# Machine-learning estimates for real and hypothetical materials

Crystal; Symmetry; Case; Theory; Remark; Result
orthorhombic BaC₂ (barium carbide); Cmmm, no. 65; -; ML-HSE06+D3; -; high-frequency dielectric constant 3.52
monoclinic K1 Li1 Mg1 Te2; P2/m, no. 10; Mg diffusing interstitially, ion charge: 2, path: the easiest; ML-r2SCAN+rVV10 on a learned potential's paths; -; diffusion barrier 0.50 eV
LaIr2 on Cd2SeTe(110); -; -; ML-r2SCAN meta-GGA; -; interfacial energy -0.04 J/m^2
1L MoSSe (S side down) supported on PdBi₂; -; -; ML-r2SCAN+rVV10 with HSE06 band edges; this method failed a lab check; electron injection barrier 0.19 eV
a-TeO₂–Nb₂O₅ (88.9 mol% TeO₂, 11.1 mol% Nb₂O₅); -; -; ML-r2SCAN meta-GGA; a learned potential made the glass; low-frequency dielectric constant 26.0
a-HfO₂–Y₂O₃ (91.9 mol% HfO₂, 8.1 mol% Y₂O₃); -; -; ML-r2SCAN+rVV10; a learned potential made the glass; Young's modulus of elasticity 145 GPa
(013)-oriented orthorhombic Hf3 N1 O1 surface; Fddd, no. 70; -; ML-DFT (PBEsol); -; work function Φ 3.18 eV
hexagonal Ag2 Ca3 La1; P6/mmm, no. 191; V(Ca)⁰, in the calcium-rich limit; ML-r2SCAN meta-GGA; -; formation energy 1.25 eV
(310)-oriented orthorhombic Ba3 Cd1 Ge2 O10 Pb2 surface; Cmc2₁, no. 36; -; ML-r2SCAN meta-GGA; -; IP 4.88 eV
(010)-oriented monoclinic F4 Ni1 Sr1 surface; P2₁/c, no. 14; from the bulk band edges; ML-r2SCAN+U; -; IP 7.57 eV
tetragonal Ba1 Cu2 F8; I4̄, no. 82; -; ML-r2SCAN meta-GGA; -; electron band mass 19.5 m₀
a-In₂O₃–HfO₂–La₂O₃ (30.3 mol% In₂O₃, 59.2 mol% HfO₂, 10.6 mol% La₂O₃); -; -; ML-r2SCAN+rVV10; a learned potential made the glass; Young's modulus of elasticity 114 GPa
a-S₇₀Si₃₀; -; -; ML-r2SCAN+rVV10; a learned potential made the glass; Young's modulus of elasticity 11.7 GPa
a-Ta₂O₅–WO₃ (44.9 mol% Ta₂O₅, 55.1 mol% WO₃); -; -; ML-r2SCAN meta-GGA; a learned potential made the glass; low-frequency dielectric constant 15.9
CuMoO4; C2/m; -; ML-r2SCAN+U; -; formation energy -1.54 eV atom⁻¹
K(110) on CaWO4(112) (scheelite structure); -; -; ML-r2SCAN+rVV10 with HSE06 band edges; -; electron injection barrier 0.37 eV
orthorhombic SrCO₃ (strontium carbonate); Pnma, no. 62; Sr diffusion via vacancies, ion charge: 2, path: the easiest; ML-HSE06 on a learned potential's paths; -; diffusion barrier 1.32 eV
monolayer ZrNCl on Tl(0001); -; -; ML-r2SCAN+rVV10 with HSE06 band edges; this method failed a lab check; electron injection barrier 0.10 eV
monoclinic Bi₂O₂Se (bismuth oxyselenide); C2/c, no. 15; Hᵢ; ML-r2SCAN+rVV10 with HSE06 band edges; further charges may be stable; (+1/0) CTL above the VBM 1.63 eV
tetragonal Hg1 In2 Te4; I4̄, no. 82; -; ML-r2SCAN+rVV10; -; shear modulus 15.1 GPa
a-Ta₂O₅–ZnO (44.9 mol% Ta₂O₅, 55.1 mol% ZnO); -; -; ML-r2SCAN+rVV10; a learned potential made the glass; Young's modulus of elasticity 93 GPa
rhombohedral La3 Mn2 O14 Sb3; R3̄m, no. 166; -; ML-r2SCAN+U; -; predicted band gap 1.52 eV
orthorhombic O20 Rb7 Ti8; Pbcm, no. 57; -; ML-r2SCAN meta-GGA; -; electron band mass 15.1 m₀
Pm-3m PrCd(110) on P42/mnm FeGa3(001); -; -; ML-r2SCAN+rVV10 with HSE06 band edges; "this method failed a lab check; 4f levels left out"; electron injection barrier 0.50 eV